At the ML-HSE level, the (10-1) surface plane of NaPr2WO6 [P2_1/c] (from the bulk band edges) (remark: 4f levels left out) shows an EA of 1.9 eV. At the ML-HSE level, the (111) surface plane of Cu2CdSiO2Se2 [Fmm2] (from the bulk band edges) shows an EA of 4.2 eV. At the ML-r2SCAN+rVV10 level, the (103) surface plane of BiSbS3 [Pnma] (from the bulk band edges) shows an EA of 4.4 eV. According to ML-r²SCAN, the (010) surface plane of Cu2ZnGeSeS3 [Cm] (from the bulk band edges) has an EA of 4.9 eV. At the ML-r²SCAN level, the (102) surface plane of KAlTe2 [I-42d] (from the bulk band edges) shows an EA of 2.4 eV. At the ML-HSE level, the (33-1) surface plane of Zn2HgSe3 [Cc] (from the bulk band edges) shows an EA of 4.7 eV. According to ML-HSE, the (01-12) surface plane of Eu7Hf(YO3)6 [R-3] (from the bulk band edges) has an EA of 1.3 eV. At the ML-HSE level, the (100) surface plane of CaSnTeSe [P4/nmm] (from the bulk band edges) shows an EA of 3.3 eV. At the ML-HSE level, the (11-1) surface plane of Ge14H26Cu2N4O10 [P-1] (from the bulk band edges) shows an EA of 2.1 eV. At the ML-r2SCAN+rVV10 level, the (100) surface plane of Sr3In2As4 [Pnnm] (from the bulk band edges) shows an EA of 2.9 eV. At the ML-HSE level, the (001) surface plane of actinium oxide (Ac2O3) [Pccn] (from the bulk band edges) shows an EA of 0.7 eV. At the ML-r²SCAN level, the (001) surface plane of Ca2CuYb6O12 [P-4] (from the bulk band edges) shows an EA of 3.7 eV. According to ML-HSE, the (001) surface plane of La5Zr3N9 [Cmce] (from the bulk band edges) has an EA of 2.4 eV. At the ML-HSE level, the (001) surface plane of Te(NO3)2 [P2_1/c] (from the bulk band edges) shows an EA of 4.8 eV. According to ML-r2SCAN+U, the (010) surface of V2WO7 [Cm] (from the bulk band edges) has an EA of 5.3 eV. At the ML-HSE level, the (311) surface plane of BaSr3In8O16 [Fd-3m] (from the bulk band edges) shows an EA of 2.9 eV.